Read every value below as a machine-learned estimate of what the stated method would give, not as a calculation or measurement. Some random noise has been added.

For a defect pair in InP with W at an interstitial site next to the N interstitial, we find the ML-HSE06 binding energy (drop in energy from two distant neutral defects to one neutral pair) to be 3.32 eV.
The ML-HSE06 value of the pair stabilization energy (energy saved by combining two neutral defects into a neutral complex) for the nearest-neighbour configuration of the Li_Si substitutional defect and substitutional Ta on the Si site in zircon, ZrSiO4 is 5.3 eV.
The predicted pair binding energy for a complex of a single H atom replacing Ge and Al at a site normally held by Ge at nearest-neighbour separation in SiGe, ordered as zinc blende (the real alloy is random) (remark: all defects neutral), using ML-HSE06, is 0.71 eV.
Here the segregation energy per dopant atom for an interstitial Al atom in the interfacial region of PtSn2 (relaxed from COD 1539835)/Si(001) (remark: an idealized interface) is given by ML-r2SCAN as about -3.24 eV.
In the case of an extra Al atom on the monolayer directly beside a single C adatom in monolayer MoSe2, the pair dissociation energy (energy needed to split the neutral pair into isolated neutral defects) from ML-HSE06 is 2.8 eV.
The table lists the ML-HSE06 pair binding strength (energy by which the neutral pair lies below its separate neutral constituents) for B at an interstitial site and Be substituting for Ga side by side in zinc-blende GaAs as 1.8 eV.
The neutral-pair binding energy (positive when the pair is more stable than its separate neutral parts) that ML-HSE06 assigns to the first-neighbour pair formed by Ca on the Si sublattice and the Mn_Si substitutional defect in silicon is 2.1 eV.
System: one Pt atom in place of a host Ge atom in the first coordination shell of the S-on-Ge substitution in germanium; functional: ML-HSE06; association energy (energy released on pairing, with all species neutral): 1.6 eV.
For Ag(001) deposited over 10.8 B atoms per square nanometre on tetragonal zirconia-type ZrO2(001) (remark: not checked against measurements), ML-r2SCAN gives the relaxed film-substrate work of separation as 0.7 J/m².
If you need the work of adhesion (energy per area to part the interface into relaxed surfaces, leaving the impurity where the energy is lower) for the Na(110)-on-Sn-ended Zr2SnC(0001) (211 MAX structure) interface carrying 11.2 atoms/nm² of F (remark: not checked against measurements), ML-r2SCAN gives about 1.7 J/m2.
ML-r2SCAN interfacial segregation energy (energy at the preferred interface site, taking the semiconductor interior as zero) for a single Nb interstitial at the TaSi2/Ge(111) interface (remark: an idealized interface): -2.4 eV.
With ML-HSE06, the neutral-pair binding energy for the Al-on-Ge substitution and Sc on the Si sublattice side by side in SiGe, ordered as zinc blende (the real alloy is random) is 0.35 eV.
The ML-HSE06 prediction for the binding energy (separated minus paired, all defects neutral) of a pair of adjacent defects in Si comprising Li occupying one Si site and Cd on a host lattice site is 1.5 eV.
What does ML-r2SCAN give for the work of separation (relaxed separated slabs minus the joined interface, per unit area, with the impurity on its preferred side) of the Rh(111)/BeAl2O4(100) (olivine structure) boundary decorated with Cl at an areal density of 5.2 nm^-2 (remark: not checked against measurements)? 0.41 J/m².
As for Ti(0001) in contact with rock salt-type HfC(001) across an interface containing H at 3.7 atoms per nm² (remark: not checked against measurements), the relaxed work of adhesion with ML-r2SCAN comes out at about 2.6 J/m².
